Machine-learning estimates for materials that may not exist:

When GaAu₂Ag₂ (space group Cmc2₁, #36) is calculated with ML-r2SCAN, the interband ε2 (0.75 eV) is 77. We ran ML-r2SCAN with HSE06 band edges on TaPt3 on Si(110) (remark: this method failed a lab check) and found that its hole barrier is 0.49 eV.